According to ML-r2SCAN+rVV10 with HSE06 band edges, KTaO3(110) (cubic perovskite type) covered by Mo(110) has an n-type barrier height of -0.31 eV.
At the ML-r2SCAN level, the amorphous HfSiO4–WZr interface (remark: a learned potential made the glass) shows an unrelaxed Wad of 2.44 J/m².
According to ML-PBEsol, LaY2Pt3Rh9 [P-43m] has a ρ(300 K) of 37.8 uOhm cm.
At the ML-r2SCAN level, Ir2BiSn4 [R-3m] shows a free-carrier plasma frequency of 4.58 eV.
According to an ML model of the study of a defect (r2SCAN, against HSE06's band edges, with one trapped carrier's self-interaction removed), interstitial Li in trigonal MgBe7O8 [P3m1] (remark: further charges may be stable) has a defect formation energy (DFE) with EF at the center of the band gap, under defect-favoring growth conditions of 0.96 eV.
At the ML-r2SCAN level, NaZnVO4 [I-4] shows a predicted band gap Eg of 3.72 eV.
At the ML-r2SCAN level, cubic MgPt4Sn [F-43m] shows a free-carrier plasma frequency of 4.17 eV.
According to ML-r2SCAN, glassy Sr26.8Si18.6O35.5N19.1 (remark: a learned potential made the glass) has an energy of formation (E_form) of -2.41 eV atom⁻¹.